Estimates only: a machine-learned model predicted what each named method would give, and no value below is a calculation or measurement. Some random noise has been added.

Surrogate HSE06 hybrid DFT predicts the binding energy (positive if they attract) (between neutral defects) for Al on Si's site next to interstitial Pd in zinc-blende SiGe (F-43m, an ordered alloy) to be 1.25 eV.
At the surrogate r2SCAN+rVV10 level, the relaxed separation work for Cr(110) on Ta2C(0001) with an amount of B equivalent to 0.56 ML trapped beneath the film (remark: this method has passed no lab check, and failed one on pairs that react) is 5.3 J/m².
Checked the surrogate r2SCAN+rVV10 interfacial work of separation for the interface between Au(111) and Sr-terminated SrVO3(001) containing S at a coverage of 0.92 ML (remark: this method has passed no lab check, and failed one on pairs that react) and got 0.9 J/m².
Estimated minimum segregation energy (interface minus semiconductor interior, at the most favourable site) for interstitial vanadium at the boundary between Si(111) and a film of Ga (α-gallium) (remark: an idealized interface) (surrogate r2SCAN meta-GGA): -1.6 eV.
The surrogate HSE06 hybrid DFT data give the interstitial-to-cluster binding energy for diamond cubic silicon containing the Cu_i defect attached to a vacancy with four As on neighbouring lattice sites (remark: all defects neutral) as 2.97 eV.
